Estimated by a model fitted to DFT

At the estimated HSE06 level, the first-neighbour pair formed by the Sn_In substitutional defect and a single Cr interstitial in zinc-blende InP (remark: shallow levels aren't counted) shows a location of ε(+2/+1) above the valence band edge of 0.65 eV.

At the ML-estimated HSE06 level, a single Be interstitial with Sc at a site normally held by Si as its nearest neighbour in 4H-SiC shows a binding energy of the neutral pair of 2.45 eV.

According to ML-estimated HSE06, the first-neighbour pair formed by the P-on-Se substitution and the Mg-on-W substitution in bulk 2H-WSe2 has a binding energy (positive if they attract) (between neutral defects) of 0.76 eV.

According to ML-predicted HSE06, interstitial Zr in the 0 charge state in BAs (space group F-43m) (zinc-blende) has a diffusion barrier of 2.6 eV.

At the ML-predicted HSE06 level, a Cr_i interstitial next to a F_i interstitial in α-Al2O3 (space group R-3c) (remark: shallow levels aren't counted) shows a +2/+1 level, VBM-referenced of 1.97 eV.

According to ML-estimated HSE06, As substituting for Ti paired with Sb in place of one Ti atom in rutile TiO2 (remark: shallow levels aren't counted) has a transition level for 0/-1 relative to the VBM of 3.11 eV.

According to ML-predicted HSE06, Ca at a Si site paired with Zr substituting for Si in Si2N2O (space group Cmc21) has a neutral-state association energy of 0.83 eV.

According to ML-estimated HSE06, the Lu_Hf-Cu_i pair in polar orthorhombic HfO2 (remark: shallow levels aren't counted) has a +1/0 ionization level above the VBM of 2.49 eV.

According to ML-HSE06, a single Te atom replacing Si immediately neighbouring Mg at a site normally held by Si in silicon (remark: shallow levels aren't counted) has a ε(+1/0) − E_V of 0.06 eV.

According to estimated HSE06, the nearest-neighbour pair of a single Sc atom replacing La and an extra H atom between lattice sites in rhombohedral LaAlO3 (space group R-3c) (remark: shallow levels aren't counted) has a ε(+1/-1) measured down from the conduction band edge of 0.99 eV.

At the ML-HSE06 level, the nearest-neighbour pair of the Mg-on-Al substitution and one Fe atom in place of a host Al atom in wurtzite AlN (space group P63mc) shows a binding energy (positive if they attract) (between neutral defects) of 0.5 eV.

At the estimated HSE06 level, C occupying one N site and one F atom in an interstitial position on neighbouring sites in wurtzite GaN (remark: shallow levels aren't counted) shows a E(-1/-2) − E_VBM of 1.88 eV.

According to ML-HSE06, interstitial F next to interstitial N in zinc-blende CdTe (space group F-43m) has a complex binding energy, F_i(-1) + N_i(+1) → F_i–N_i(0) of 0.79 eV.

At the ML-estimated HSE06 level, In on Ga's site next to interstitial Mn in zinc-blende GaAs (space group F-43m) (remark: shallow levels aren't counted) shows a transition level above valence band (+2/+1) of 0.33 eV.

At the ML-HSE06 level, interstitial Cr atoms carrying total charge +3 in β-Si3N4 shows a migration energy of 0.54 eV.

At the surrogate HSE06 level, one Al atom in place of a host C atom and Co at an interstitial site on neighbouring sites in cubic diamond (C) shows a binding energy with pair and constituents neutral of 4.65 eV.

At the ML-estimated HSE06 level, S on the Ge site next to a N_i interstitial in SiGe, ordered as zinc blende (the real alloy is random) (remark: shallow levels aren't counted) shows a ε(+1/-1) referenced to the valence band edge of 0.97 eV.

At the estimated HSE06 level, a Sr_Ga substitution next to substitutional Y on the Ga sublattice in monoclinic Ga2O3 shows a binding energy when E_F lies at the host's own trapped hole's level of 0.18 eV.

According to estimated HSE06, Fe at an interstitial site paired with a single Zr atom replacing Sn at nearest-neighbour distance in tetragonal rutile SnO2 has a binding energy (positive if they attract) (Zr_Sn(0) + Fe_i(+3) → Zr_Sn–Fe_i(+3)) of 0.31 eV.

According to estimated HSE06, As_O–V_O pair with charge +1 in SiO2 (space group P3221) (α-quartz) has an energy barrier for diffusion (excluding formation) of 4.04 eV.

According to estimated r2SCAN, As on the Ti site paired with a Ti vacancy in Ti (hcp) has an activation energy for migration of 1.01 eV.

According to surrogate HSE06, a P_Zr substitution next to an extra, interstitial Ni atom in zircon-type ZrSiO4 has a binding energy, neutral complex from neutral partners of 1.8 eV.

According to estimated HSE06, substitutional Ge on the Zn sublattice beside Cl at an O site in wurtzite ZnO (remark: shallow levels aren't counted) has a distance of the +3/+1 level below the conduction band of 0.82 eV.

According to ML-HSE06, a defect pair of vanadium in an interstitial position and chlorine in an interstitial position in bixbyite yttrium oxide has an E_bind (positive means attraction) for (Clᵢ–vanadiumᵢ)•• formed from Clᵢ× + vanadiumᵢ•• of 0.92 eV.